SnIrNi4 in P6/mmm, #191
functional: ML-r2SCAN
volume magnetization μ0M: 0.273 T

V2ZrSnO8 in P-3m1, #164
functional: ML-r2SCAN
optical polarizability: 24.5 Å³ per formula unit

Sc4CaS6 in Cmcm, #63
functional: ML-r2SCAN
resistivity scaling figure of merit ρλ for the best axis: 17.0 ×10⁻¹⁶ Ω m²

Zr2SiAsTe2 in P-4m2
functional: ML-r2SCAN+rVV10
66 component of the elastic stiffness tensor in Voigt notation: 76.4 GPa

Cu2O3 in P2/c, #13
functional: ML-r2SCAN+U
vibrational Helmholtz energy A_vib at 50 K: 69.8 meV/atom

Mg8Se3S3O2 in Cc, #9
functional: ML-DD-r2SCANH with spin-orbit coupling
energy by which the lowest direct gap exceeds the band gap with the DD-r2SCANH functional: 0.004 eV

Li3POS3 in Cmc21, #36
functional: ML-r2SCAN
largest thin-film piezoelectric coefficient e31,f: 0.333 C/m2

BiMg2K2Sb in P21, #4
functional: ML-r2SCAN+rVV10
bulk modulus under hydrostatic loading: 22 GPa

SnCdNP in I212121, #24, Li_Cd center
functional: ML-DD-RSH-CAM
remark: further charges may be stable
(0/-1) thermodynamic transition level below the conduction band edge: 0.59 eV

NbMn2Si in Fm-3m, #225
functional: ML-PBEsol
cell volume per atom: 12.0 Å³ per atom

LaSb3Te6(20-1) in P21/m, #11, from the bulk band edges
functional: ML-r2SCAN+rVV10
electron affinity: 4.28 eV

Ru3Pd5IrAl6Sc21 in P3m1, #156
functional: ML-r2SCAN
minimum unscreened plasma frequency: 1.25 eV

ZnCoTiSb2 in Cm, #8
functional: ML-r2SCAN+rVV10
binding energy per atom relative to free atoms (SOC included): 3.62 eV/atom

Pt2Mg2Ge in C2/c, #15
functional: ML-r2SCAN
minimum unscreened ħω_p over polarizations: 3.43 eV

RbV3O7 in Cm
functional: ML-r2SCAN
e⁻ polaron eff. mass: 7.4 mₑ

RhCoMn2 in I-4m2, #119
functional: ML-r2SCAN
imaginary part of the dielectric function at 633 nm: 28.0

SnScY2C in P4/mmm, #123
functional: ML-r2SCAN
reflectivity at the dip: 40.0 %

FeBaO2 in P21/c, #14
functional: ML-HSE06
calculated density: 5.68 g/cm³

CoVZr2 in Pnma, #62
functional: ML-r2SCAN
13 component of the elastic stiffness tensor in Voigt notation: 83 GPa

Ir2Pt4Sc2C in P-62m, #189
functional: ML-r2SCAN
Young's modulus: 217 GPa

LaBr3 in I4/m, at 300 K
functional: ML-r2SCAN+rVV10
percentage of lattice thermal conductivity from wave-like tunnelling: 10.6

SrCaBaF6 in P-31c, #163
functional: ML-r2SCAN shifted to the HSE06 gap
threshold energy for direct absorption of 1 per micrometer: 8.86 eV

Ga3RhPu3 in Cmcm, #63
functional: ML-r2SCAN
imaginary part of the dielectric constant due to interband transitions at 1 eV: 41.1

InAu4Sr4 in I4/mmm, #139
functional: ML-r2SCAN
optical absorption per unit volume of a small spherical particle in water between 700 and 1350 nm: 5.56 μm²/μm³

ordered Ta0.5Nb2.5Ru2 in C2/m, #12
functional: ML-r2SCAN
44 component of the elastic stiffness tensor in Voigt notation: 86.5 GPa

LiPO3 in C2/c, (100) surface
functional: ML-r2SCAN
predicted electronic band gap of the surface: 5.91 eV

Cs2KCa2Br7 in I4/mmm
functional: ML-r2SCAN+rVV10 shifted to the HSE06 gap
theoretical maximum power conversion efficiency of a 0.5 μm thick solar cell from direct absorption: 0.0 %

RuFeF5 in Immm, #71
functional: ML-r2SCAN+U shifted to the HSE06 gap
threshold energy for direct absorption of 1 per micrometer: 2.52 eV

RuY2 in Cmcm, #63
functional: ML-r2SCAN
33 component of the elastic stiffness tensor in Voigt notation: 107 GPa

jarosite-type KFe3Se2O14H6
functional: ML-r2SCAN+U
vibrational Helmholtz energy A_vib at 100 K: 125.4 meV/atom

YGdCaO4 in I4mm, #107
functional: ML-r2SCAN
bandwidth of spin-wave excitations: 0.71 meV

Rb2GeO3 in Cmcm, #63
functional: ML-HSE06
total magnetic moment per atom: 0.000 Bohr magnetons per atom